Calculated results with some random noise added

approximate HSE gives the lithium–sulfur complex ($\mathrm{Li_{Ga}}$–$\mathrm{S_{O}}$) in β-gallium oxide (C2/m, No. 12) a (2-/0) thermodynamic transition level above the valence band edge of 2.4 eV. approximate HSE gives the fluorine–titanium complex ($\mathrm{F_{O}}$–$\mathrm{Ti_{Hf}}$) in monoclinic hafnium oxide a (1-/0) thermodynamic transition level above the valence band edge of 4.97 eV. approximate HSE predicts that the aluminum–oxygen complex ($\mathrm{Al_{C}}$–$\mathrm{O_{C}}$) in diamond (carbon) has a (1-/0) thermodynamic transition level above the valence band edge of 3.01 eV. approximate HSE predicts that the lanthanum–tantalum complex ($\mathrm{La_{Zr}}$–$\mathrm{Ta_{Zr}}$) in monoclinic zirconia (remark: the host may rearrange around La_Zr–Ta_Zr(+2)) has a (1+/2+) thermodynamic transition level above the valence band edge of 0.41 eV. approximate HSE gives the aluminum–nitrogen complex ($\mathrm{Al_{In}}$–$\mathrm{N_{O}}$) in bixbyite indium oxide a (0/1+) thermodynamic transition level above the valence band edge of 2.04 eV. approximate HSE gives the aluminum–aluminum complex ($\mathrm{Al_{Si}}$–$\mathrm{Al_{Si}}$) in diamond cubic silicon (Fd-3m, No. 227) a (1-/0) thermodynamic transition level above the valence band edge of 0.76 eV. approximate HSE gives the magnesium–lithium complex ($\mathrm{Mg_{Si}}$–$\mathrm{Li_{i}}$) in low quartz (silica) a (1-/0) thermodynamic transition level above the valence band edge of 2.77 eV. approximate HSE gives C on Al's site next to Ga on Al's site in α-Al2O3 (R-3c) (remark: C_Al–Ga_Al(-4) has rearranged away from the named sites; the host may rearrange around C_Al–Ga_Al(-4); C_Al–Ga_Al(-4) may not be converged; C_Al–Ga_Al(-5) can rearrange into a lower defect; C_Al–Ga_Al(-5) has rearranged away from the named sites; the host may rearrange around C_Al–Ga_Al(-5); some electrons of C_Al–Ga_Al(-5) may be the host's own; C_Al–Ga_Al(-5) may not be converged) a (5-/4-) thermodynamic transition level above the valence band edge of 7.72 eV. approximate HSE gives the sulfur–antimony complex ($\mathrm{S_{Ge}}$–$\mathrm{Sb_{Ge}}$) in alpha-germanium (remark: at or just beyond a band edge in HSE06) a (1-/1+) thermodynamic transition level above the valence band edge of 0.67 eV. approximate HSE predicts that the fluorine–lanthanum complex ($\mathrm{F_{O}}$–$\mathrm{La_{Hf}}$) in hafnon (hafnium silicate) (remark: the host may rearrange around F_O–La_Hf(-2)) has a (2-/0) thermodynamic transition level above the valence band edge of 5.91 eV. approximate HSE gives the beryllium–magnesium complex ($\mathrm{Be_{Si}}$–$\mathrm{Mg_{Si}}$) in 4H-silicon carbide a (1-/0) thermodynamic transition level above the valence band edge of 0.88 eV. approximate HSE predicts that Zr on Sc's site next to Zr on Sc's site in cubic Sc2O3 (Ia-3) has a (2-/1-) thermodynamic transition level above the valence band edge of 5.23 eV.